Machine-learning estimates, not calculations

[estimated r2SCAN+rVV10] cubic HfC(100)/fcc Ni(100) stack: work per unit area to separate the interface into two free surfaces = 3.09 J/m2
[estimated r2SCAN+rVV10] Ce(111)/BaSO4(100) (baryte type) stack (remark: this method failed a lab check: a work of adhesion's change between two substrates): reversible work per unit area to separate the interface into two free surfaces = 0.99 J/m2
[estimated r2SCAN+rVV10] cubic LiZn(100)/tetragonal W5Si3(100) stack: work per unit area to separate the interface into two free surfaces = 2.4 J/m2
[estimated r2SCAN+rVV10] hexagonal BaAg5(0001)/SnSe(010) [Cmcm] stack (remark: this method failed a lab check: work of separation): work per unit area to separate the interface into two free surfaces = 0.93 J/m2